Approximate values: calculated results with some random noise added.

For reference, the approximate HSE pair binding energy (energy released on pairing) for (V_Si–F_i)[-] from V_Si[0] + F_i[-] for a vacancy–F defect pair (V_Si–F_i) in 4H-silicon carbide (remark: v_Si–F_i can rearrange into a lower defect; v_Si can rearrange into a lower defect) is about 3.26 eV.
At the approximate HSE level, the pair binding energy (energy released on pairing) for (C_S–Re_Mo)[+] from C_S[0] + Re_Mo[+] for a C–Re defect pair (C_S–Re_Mo) in 2H-molybdenum disulfide (remark: the donor level of Re_Mo is probably too deep) is 0.33 eV.
Note that the approximate HSE pair binding energy (energy released on pairing) for Fermi level in the middle of the gap for a Ga–H defect pair (Ga_Si–H_i) in zinc blende Si0.5Ge0.5 (an ordered alloy) is about 0.80 eV.
For a Ga–Sc defect pair (Ga_Si–Sc_Si) in 4H-silicon carbide, approximate HSE gives the pair binding energy (energy released on pairing) for (Ga_Si–Sc_Si)[-] from Ga_Si[-] + Sc_Si[0] as 0.51 eV.
Next is an O–O defect pair (O_i–O_i) in monoclinic ordered Hf0.5Zr0.5O2 (Pc, #7, an ordered alloy), where approximate PBE0 puts the pair binding energy (energy released on pairing) for (O_i–O_i)[0] from O_i[0] + O_i[0] at about 0.16 eV.
For the pair binding energy (energy released on pairing) for (S_N–Zr_Al)[0] from S_N[+] + Zr_Al[-] of a S–Zr defect pair (S_N–Zr_Al) in w-aluminum nitride, approximate HSE yields about 1.3 eV.
Approximate r²SCAN predicts the pair binding energy (energy released on pairing) for (Ge_Si–V_Si)[-] from Ge_Si[0] + V_Si[-] for a Ge–vacancy defect pair (Ge_Si–V_Si) in beta-silicon nitride (remark: Ge_Si–v_Si can rearrange into a lower defect; v_Si can rearrange into a lower defect) to be 0.14 eV.
The approximate HSE functional places the pair binding energy (energy released on pairing) for (Ca_Hf–S_O)[2-] from Ca_Hf[2-] + S_O[0] for Ca on Hf's site next to S on O's site in monoclinic HfO2 (P21/c) at 0.6 eV.
If you need the pair binding energy (energy released on pairing) for Fermi level in the middle of the gap for a Ga–Ga defect pair (Ga_Al–Ga_Al) in theta-alumina, approximate HSE gives about 0.1 eV.
Modelling a C–Lu defect pair (C_O–Lu_Hf) in monoclinic hafnium oxide (P21/c, #14) with approximate PBE0, one finds that the pair binding energy (energy released on pairing) for (C_O–Lu_Hf)[3+] from C_O[4+] + Lu_Hf[-] is 0.8 eV.
